ML-DFT-HSE06 gives tetragonal Zr7Ag6Sb8N6F50 (space group P4/mmm) a predicted energy band gap of 3.01 eV.
ML-DFT-r2SCAN gives the (100) face of tetragonal BaCuTe2 (space group P4/nmm) a γ_surf of 0.36 J/m2.
ML-r2SCAN+rVV10 with HSE06 band edges gives the ε-GaSe(0001)/CuInS2(110) heterointerface a ΔE_v (GaSe relative to CuInS2) of 0.17 eV.
ML-DFT-r2SCAN predicts that cubic CuRh2Se4 (space group Fd-3m) (remark: without LO-TO splitting) has a top zone-centre optical mode of 266 cm^-1.
ML-DFT-r2SCAN gives monoclinic Sr2La2MgTi3O12 (space group P21/c) a predicted energy band gap of 2.65 eV.
ML-r2SCAN+rVV10 gives monoclinic SbAsSe3 (space group P21/m) a CBM effective mass of 0.243 mₑ.
an ML model of a dielectric-dependent hybrid with spin–orbit coupling predicts that the Sr0.5Ca0.5HfO3/LaGa0.25Sc0.75O3 heterojunction grown on NdScO3(001) (remark: this method failed a lab check) has a ΔE_c (LaGa0.25Sc0.75O3 relative to Sr0.5Ca0.5HfO3) of 0.43 eV.
ML-r2SCAN and HSE06 predicts that triclinic neodymium pyrogermanate (Nd2Ge2O7) (space group P1) has an electronic contribution to the dielectric constant of 3.52.
ML-DFT-r2SCAN gives monoclinic Pb2As3O6Br (space group P21/m) (remark: without LO-TO splitting) a top zone-centre optical mode of 786 cm^-1.
an ML model of a dielectric-dependent hybrid with spin–orbit coupling gives BaHf0.5Sn0.5O3/Ba0.5Pb0.5ZrO3 on BiInO3(001) (remark: this method failed a lab check) a ΔE_c (Ba0.5Pb0.5ZrO3 relative to BaHf0.5Sn0.5O3) of -1.40 eV.
ML-r2SCAN+rVV10 with HSE06 band edges gives a VB2(10-11) contact to WS2(0001) (remark: this method failed a lab check) an n-SBH of 0.48 eV.
ML-r2SCAN+rVV10 predicts that amorphous GeTeSeS (atomic ratio Ge:Te:Se:S = 5:6:15:74) (remark: a learned potential made the glass) has a density (d) of 2.72 g/cc.